* junction between In$_{0.1875}$Al$_{0.8125}$As$_{0.125}$P$_{0.875}$ and InAlP (56.25% In) on GaAs(001): ML-HSE06 with spin–orbit coupling (remark: this method failed a lab check) band offset CBM(second layer) − CBM(first layer) 0.28 eV
* F in Cu at 850 K: ML-r2SCAN grain boundary segregation free energy -0.90 eV
* ZrAl$_{2}$N$_{3}$(01$\bar{1}$1) slab in #156: ML-r2SCAN E$_{surf}$ 1.75 J/m^2
* Am$_{2}$FrF$_{8}$ in #12: ML-HSE06 predicted band gap 0.00 eV